Neural-network predictions for known or invented materials (not calculations)

ML-HSE06+SOC gives a Cd₀.₆₂₅Mg₀.₃₇₅Se₀.₈₇₅Te₀.₁₂₅/GaAs₁₋ₓSbₓ (x = 0.875) heterostructure on a (001) InAs substrate (remark: this method failed a lab check) an electron barrier from the first layer into the second of 0.14 eV.